Machine-learning estimates, not calculations

crystal  space group  case  functional  remark  (+/−) charge transition level above the VBM [eV]
alpha-quartz SiO<sub>2</sub>  P3<sub>2</sub>21  (Al<sub>Si</sub>–Be<sub>i</sub>) defect complex  ML-hybrid DFT (HSE06)  shallow levels aren't counted  6.19